{"formula": "BaCaZn5", "sg": "P-6m2", "xc": "ML-DFT (r2SCAN)", "bare plasma frequency ωpl [eV]": 4.51}
{"formula": "Y8Sn10Ir3Au3", "sg": "Fmmm", "xc": "ML-DFT (r2SCAN)", "bare plasma frequency ωpl [eV]": 2.45}
{"formula": "Cu13Pt2", "sg": "P-1", "xc": "ML-DFT (r2SCAN)", "bare plasma frequency ωpl [eV]": 6.12}
{"formula": "Sr3Au4Al4", "sg": "I-43m", "xc": "ML-DFT (r2SCAN)", "bare plasma frequency ωpl [eV]": 3.16}